ML-RPBE gives a (111) slab of As1 In1 Pt1 in F-43m a DFT-RPBE adsorption energy E_ads of O of 1.1 eV. ML-RPBE predicts that the (110) surface of Ga2NbCa in Fm-3m has a DFT-RPBE adsorption energy E_ads of O of -1.7 eV. ML-RPBE gives the (110) surface of Y2MnSi2 in C2/m an OOH adsorption energy (RPBE) of 1.5 eV. ML-RPBE predicts that the (0001) surface of EuPt3B in P6/mmm has a DFT-RPBE adsorption energy E_ads of S of -1.6 eV.